Within ML-r2SCAN+rVV10 with HSE06 band edges, Pt(111) bonded to olivine-type BeAl<sub>2</sub>O<sub>4</sub>(100) is found to have a Schottky barrier height for electrons of 5.93 eV.

Within ML-r2SCAN+rVV10 with HSE06 band edges, Al(001) bonded to B-type pentoxide-type Nb<sub>2</sub>O<sub>5</sub>(110) is found to have a Schottky barrier height for electrons of 0.42 eV.